Crystal  Space group  Functional  Remark  Result
Au3Pd gate on a-ZrO2, with 4.5 interfacial O atoms per nm²  -  ML-r2SCAN  a learned potential made the glass; this method failed a lab check  effective metal work function 6.11 eV
a-NbAlPbTaOx (Nb:Al:Pb:Ta = 39:38:12:11)  -  ML-r2SCAN+rVV10  a learned potential made the glass  ΔE_form -2.88 eV per atom
hexagonal InGaO3(0001) grown on monoclinic Sb2AsS2(20-1)  -  ML-r2SCAN+rVV10  this method failed a lab check  W_sep 0.44 J m-2
Cs2K4Co2O5  Pbcm  ML-r2SCAN+rVV10  -  formation energy -1.39 eV per atom
La3BiPO  P21/m  ML-HSE06  -  estimated energy band gap 0.00 eV
Ca2YNbO6  P21/c  ML-DD-r2SCANH with spin-orbit coupling  -  estimated energy band gap 6.01 eV
orthorhombic InS(100) grown on cubic HfN(100)  -  ML-r2SCAN+rVV10  this method failed a lab check  W_sep 1.59 J m-2
HgBeSe2  P-4m2  ML-r2SCAN  -  hole effective mass 0.54 m_0